Approximate values from a learned model for known or invented materials.

ML-r2SCAN+rVV10 run on Pm-3m VTc(110)/I-42d AgInSe2(101) (remark: this method failed a lab check) finished: work of separation = 2.42 J/m²
ML-r2SCAN+rVV10 run on P63/mmc Zr(10-11) on R3m GeTe(11-20) (remark: this method failed a lab check) finished: work of separation = 2.85 J/m²
an ML model of a learned potential run on a-Sc2O3–MgO (56.2 mol% Sc2O3, 43.8 mol% MgO) finished: density = 3.69 g/cm³
ML-r2SCAN+rVV10 run on Li2Al6SiGeSb4 in #1 finished: electron effective mass = 0.36 electron masses